Machine-learning estimates, not calculations

formula	space group	case	theory	remark	result
alpha-quartz SiO2	P3221	interstitial Cu next to interstitial Na	ML-predicted hybrid DFT (HSE06)	shallow levels aren't counted	(0/2−) CTL above the VBM 7.69 eV
monoclinic HfO<sub>2</sub>	P2<sub>1</sub>/c	substitutional lithium on the hafnium site paired with an oxygen self-interstitial	ML-estimated hybrid DFT (HSE06)	shallow levels aren't counted	(−/3−) CTL above the VBM 2.12 eV